In<sub>0.25</sub>Al<sub>0.75</sub>As<sub>0.8125</sub>P<sub>0.1875</sub>/GaAs<sub>1−x</sub>P<sub>x</sub> (x = 0.25) interface grown on In<sub>0.125</sub>Ga<sub>0.875</sub>As(001); ML-HSE06 with spin–orbit coupling (remark: this method failed a lab check); hole barrier from the first layer into the second: -0.44 eV
Al0.3125Ga0.6875Sb/Al0.4375Ga0.5625As0.3125Sb0.6875 on InP(001); ML-HSE06 with spin–orbit coupling (remark: this method failed a lab check); hole barrier from the first layer into the second: 0.33 eV
In<sub>0.375</sub>Ga<sub>0.625</sub>As<sub>0.75</sub>P<sub>0.25</sub>/GaAs<sub>1−x</sub>P<sub>x</sub> (x = 0.125) interface grown on GaAs(001); ML-HSE06 with spin–orbit coupling (remark: this method failed a lab check); hole barrier from the first layer into the second: 0.06 eV
In0.4375Ga0.5625As/In0.125Al0.75Ga0.125As0.4375Sb0.5625 on InP(001); ML-HSE06 with spin–orbit coupling (remark: this method failed a lab check); hole barrier from the first layer into the second: -0.16 eV
Hg0.4375Cd0.5625S/In0.25Al0.75As0.4375Sb0.5625 on InP(110); ML-HSE06 with spin–orbit coupling (remark: this method failed a lab check); hole barrier from the first layer into the second: -1.28 eV
In<sub>x</sub>Ga<sub>1−x</sub>As (x = 0.4375)/In<sub>x</sub>Al<sub>1−x</sub>As (x = 0.75) interface grown on In<sub>0.375</sub>Al<sub>0.625</sub>As(001); ML-HSE06 with spin–orbit coupling (remark: this method failed a lab check); hole barrier from the first layer into the second: 0.03 eV
In<sub>0.375</sub>Ga<sub>0.625</sub>As<sub>0.3125</sub>P<sub>0.6875</sub>/In<sub>x</sub>Al<sub>1−x</sub>P (x = 0.5) interface grown on GaAs(001); ML-HSE06 with spin–orbit coupling (remark: this method failed a lab check); hole barrier from the first layer into the second: 0.49 eV
AlP<sub>1−x</sub>Sb<sub>x</sub> (x = 0.9375)/ZnTe interface grown on In<sub>0.75</sub>Al<sub>0.25</sub>As(001); ML-HSE06 with spin–orbit coupling (remark: this method failed a lab check); hole barrier from the first layer into the second: 0.38 eV